Machine-learning estimates, not calculations

crystal & functional & remark & work of separation [J/m²] \\
\hline
LiZnP (110)/Cu₃NbS₄ (110) interface & ML-predicted r2SCAN+rVV10 & - & 1.02 \\
Cmcm V2B3(010) on Pm-3m SrTl(100) & ML-predicted r2SCAN+rVV10 & - & 2.44 \\
ZrTe₂ (0001)/Te₂O₅ (100) interface & ML-predicted r2SCAN+rVV10 & this method failed a lab check: work of separation & 0.25 \\
Ni₂Ge (101)/YSi (010) interface & ML-predicted r2SCAN+rVV10 & - & 2.88 \\